Approximate values: calculated results with some random noise added.

In approximate r2SCAN meta-GGA, the work of separation with slabs frozen at the interface geometry associated with Ti3Pd on amorphous HfO2 (remark: a learned potential made the glass) is about 3.46 J/m^2.
Applied to the Pt$_{3}$Sn(111)/1L-α-In$_{2}$Se$_{3}$ (octahedral In down) junction, approximate r²SCAN+rVV10 gives the unrelaxed interfacial cleavage energy as about 0.64 J/m^2.
We consider the crystalline Re$_{3}$Mo/a-HfO$_{2}$ interface, with 7 interfacial O atoms per nm² (remark: a learned potential made the glass), for which the approximate r2SCAN meta-GGA work of separation with slabs frozen at the interface geometry is about 2.79 J/m^2.
Checked the approximate r2SCAN meta-GGA work of separation with slabs frozen at the interface geometry for the largely disordered Au$_{3}$Al/a-ZrO$_{2}$ interface, with 4.5 interfacial O atoms per nm² (remark: a learned potential made the glass) and got about 4.6 J/m^2.
Approximate r2SCAN meta-GGA predicts the work of separation with slabs frozen at the interface geometry for the crystalline Zr$_{3}$Mg/a-HfSiO$_{4}$ interface, with 7 interfacial O atoms per nm² (remark: a learned potential made the glass) to be about 2.42 J/m^2.
The unrelaxed interfacial cleavage energy for monolayer MoSe2 on TaSe2, according to approximate r²SCAN+rVV10, is 0.14 J/m^2.
The approximate r²SCAN+rVV10 data give the unrelaxed interfacial cleavage energy for monolayer WSi2N4 on Au(100) as about 0.60 J/m^2.
Our approximate r2SCAN meta-GGA estimate of the work of separation with slabs frozen at the interface geometry for Nb3Be on amorphous Al2O3 (remark: a learned potential made the glass) is 2.42 J/m^2.
Estimated work of separation with slabs frozen at the interface geometry for largely disordered Ru3Pb on amorphous Al2O3 with 4.5 O/nm² between them (remark: a learned potential made the glass) (approximate r2SCAN meta-GGA): 1.5 J/m^2.
For the work of separation with slabs frozen at the interface geometry for the Ir$_{3}$Y/a-Al$_{2}$O$_{3}$ interface (remark: a learned potential made the glass), the approximate r2SCAN meta-GGA value is about 2.28 J/m^2.
Method: approximate r2SCAN meta-GGA; property: work of separation with slabs frozen at the interface geometry; structure: Ti3Sb on amorphous ZrO2 (remark: a learned potential made the glass); value: 2.14 J/m^2.
For the unrelaxed interfacial cleavage energy for the TiTe$_{2}$/1L-MoSSe (S side down) junction, the approximate r²SCAN+rVV10 value is 0.15 J/m^2.
